Output of a DFT surrogate for materials that may not exist (not calculations).

Calculations on P42/nmc ZrO2(001) on P42/mnm MgF2(101) with ML-r2SCAN+rVV10 with HSE06 band edges yield a valence band lineup (ZrO2 measured from MgF2) of 2.0 eV. With ML-r2SCAN, we obtain for SrY9MgCo3Ag2 (Pm, no. 6) a bulk modulus K of 45 GPa. With ML-r2SCAN, we obtain for NbRh on ZnTe(110) a specific interface energy γ_i of 0.8 J/m². With ML-r2SCAN, we obtain for a single copper impurity atom in Mn (P4132, no. 213) a solution energy E_sol (elemental solute reference) of 0.0 eV.